Machine-learning estimates for real and hypothetical materials:

ML-DFT (r2SCAN) run on Sc4N3H3 (0001) (space group #164), from the bulk band edges finished: ionization potential = 4.53 eV